Compound  Symmetry  System  Functional  Mean tensile surface stress (τ11 + τ22)/2 [N/m]
Cu2CdGeTe4  I-42m  (101) surface  ML-r2SCAN+rVV10  0.01
BiSb2Te4  R-3m  (0001) surface plane  ML-r2SCAN+rVV10  0.31
Ti3AlC  Pm-3m  (111) surface  ML-r2SCAN  1.27
bcc vanadium  -  (110) surface plane  ML-r2SCAN  1.53